Machine-learning estimates for real and hypothetical materials (not simulated directly)

We ran ML-r2SCAN+rVV10 with HSE06 band edges on copper-site nickel (NiCu) in monoclinic Cu₂CdGeTeSe₃ in Cm (remark: further charges may be stable) and found that its transition level ε(+1/0) measured from the VBM is 0.41 eV.
We ran ML-HSE06 hybrid DFT on a hydrogen interstitial (Hᵢ) in rhombohedral ordered LiTa₀.₇₅Nb₀.₂₅O₃ in R3 (remark: further charges may be stable) and found that its transition level ε(+1/0) measured from the VBM is 4.38 eV.
When praseodymium-site strontium (SrPr) in cubic NaPrTe₂ in Fd3̄m is calculated with ML-r2SCAN+rVV10 with HSE06 band edges (remark: further charges may be stable; 4f levels left out), the transition level ε(+1/0) measured from the VBM is 0.02 eV.
When a potassium vacancy (VK) in tetragonal KEuCu₂F₈ in I422 is calculated with ML-DD-RSH-CAM (remark: further charges may be stable), the transition level ε(+1/0) measured from the VBM is 2.13 eV.
We ran ML-HSE06 hybrid DFT on a nitrogen antisite on the manganese site (NMn) in tetragonal Mn₃WN₄ in I4̄2m (remark: further charges may be stable) and found that its transition level ε(+1/0) measured from the VBM is 0.81 eV.
We ran ML-r2SCAN with HSE06 band edges on calcium-site chromium (CrCa) in monoclinic Ca₄SnN₄ in P2₁/c (remark: further charges may be stable) and found that its transition level ε(+1/0) measured from the VBM is 1.75 eV.
We ran ML-HSE06 hybrid DFT on Pb on Tl's site in Tl4CeTe4 in C2/m (remark: further charges may be stable) and found that its transition level ε(+1/0) measured from the VBM is 0.78 eV.
We ran ML-HSE06 hybrid DFT on scandium-site zirconium (ZrSc) in monoclinic Sc₂Se₃ in C2/m (remark: further charges may be stable) and found that its transition level ε(+1/0) measured from the VBM is 1.36 eV.